Surrogate-model predictions

cubic diamond (C), Sn replacing a C atom paired with a Ni_i interstitial by ML-predicted HSE06 -> binding energy of the +1 complex 0.38 eV
wurtzite GaN, Li on Ga's site next to interstitial C by ML-HSE06 (remark: shallow levels aren't counted) -> E(+2/+1) − E_VBM 0.42 eV
4H-SiC, complex of Sn at the C position and the vanadium interstitial by estimated DFT-HSE06 (remark: shallow levels aren't counted) -> charge-state transition level (+/0) under the CBM 0.71 eV
monoclinic HfO2, C-on-Hf substitution as a nearest neighbour of In substituting for Hf by estimated HSE06 -> pair binding energy at total charge -3 -0.03 eV
quartz-type GeO2, Be on Ge's site next to Cd on Ge's site by surrogate HSE06 -> fixed-charge binding energy for Be_Ge(0) + Cd_Ge(+1) → Be_Ge–Cd_Ge(+1) 1.92 eV
α-Al2O3, W_Al-Y_Al pair by ML-HSE06 (remark: shallow levels aren't counted) -> transition level above valence band (-1/-2) 7.24 eV
α-quartz SiO2, C_Si-Y_Si complex by ML-estimated HSE06 -> binding energy (attraction positive) for C_Si(0) + Y_Si(-1) → C_Si–Y_Si(-1) 1.08 eV
zinc-blende BAs, C atom at an interstitial site carrying total charge +2 by surrogate r2SCAN -> activation energy for migration 1.21 eV